Neither calculated nor measured, every value below is a machine-learned model's estimate of what the named method would find. Some random noise has been added.

For a defect pair in fluorite CeO2 with a single P atom replacing O next to a vacancy on the Ce sublattice, we find the surrogate HSE06 neutral binding energy (referenced to the two isolated neutral defects, positive if pairing is favoured) to be 6.24 eV.
For a system consisting of a single Na adatom in the first coordination shell of an extra vanadium atom on the monolayer in monolayer MoSe2, the surrogate HSE06 pair stabilization energy (energy saved by combining two neutral defects into a neutral complex) is -0.3 eV.
Note on Ti occupying one Te site next to a single Li adatom in monolayer MoTe2: binding energy (drop in energy from two distant neutral defects to one neutral pair) with surrogate HSE06 is about 1.67 eV.
Next is a pair of adjacent defects in monolayer WS2 comprising a single Li adatom and a single vanadium adatom, where surrogate HSE06 puts the pair stabilization energy (energy saved by combining two neutral defects into a neutral complex) at 1.6 eV.
Surrogate HSE06 predicts the neutral-pair binding energy for the As-on-Te substitution paired with the Cl_i defect at nearest-neighbour distance in zinc-blende ZnTe to be 1.0 eV.
Based on surrogate HSE06, the defect-pair binding energy for Nb on the In sublattice next to S on the O sublattice in bixbyite In2O3 (remark: all defects neutral) is estimated at -0.3 eV.
Based on surrogate HSE06, the binding energy (energy released when two neutral defects form a neutral pair) for the nearest-neighbour configuration of W substituting for N and Cl substituting for O in orthorhombic Si2N2O is estimated at 4.34 eV.
Surrogate HSE06 puts the neutral-pair binding energy for a defect pair in SiC (F-43m) with the Br-on-C substitution next to a single Al atom replacing Si at 3.1 eV.
In the surrogate HSE06 description of a single Ag atom replacing Hf and an extra F atom between lattice sites in adjacent positions in the HfSiO4 (I41/amd) lattice, the defect binding energy (pair and separate parts all uncharged, positive means bound) is about 0.7 eV.
The table lists the surrogate HSE06 pairing energy (isolated neutral defects minus neutral pair, positive if bound) for substitutional Cr on the Ti site paired with a single Te atom replacing O at nearest-neighbour distance in anatase TiO2 as about 1.6 eV.
Note on the nearest-neighbour pair of the Fe_In substitutional defect and Ta at a site normally held by In in InGaAs2: pair binding energy (energy of the isolated neutral defects minus that of the neutral pair) with surrogate HSE06 is about 0.1 eV.
With exchange and correlation described by surrogate HSE06, the binding energy (cost of moving the two defects far apart, all species neutral) for Fe occupying one Hf site in the first coordination shell of the Sc_i defect in polar orthorhombic HfO2 is 7.87 eV.
